Q: What does ML-DFT-r2SCAN give for cubic Sc5Mg4Ga [Pm-3n, cubic]?
A: The bulk modulus B is 56 GPa.

Task: estimate the ML-DFT-r2SCAN result for orthorhombic Mo5MnRh6 [Cmmm, orthorhombic].
Answer: bulk modulus B 263 GPa

Task: estimate the ML-DFT-r2SCAN result for CsSbB2O6 [Cc].
Answer: bulk modulus B 73 GPa

Q: What does ML-DFT-r2SCAN give for hexagonal SmCdGa [P-62m, hexagonal]?
A: The bulk modulus B is 73 GPa.

Q: What does ML-r²SCAN+D4 give for rhombohedral P4Te2O [R3m, rhombohedral]?
A: The bulk modulus B is 21.1 GPa.

Task: estimate the ML-DFT-r2SCAN result for trigonal Ti3C2O [P-3m1, trigonal].
Answer: bulk modulus B 247 GPa

Q: What does ML-r²SCAN+rVV10 give for orthorhombic LiIn3GaAs3Se2 [Imm2, orthorhombic]?
A: The bulk modulus B is 49.2 GPa.

Q: What does ML-DFT-r2SCAN give for monoclinic Zr2Sc2GeO9 [C2, monoclinic]?
A: The bulk modulus B is 186 GPa.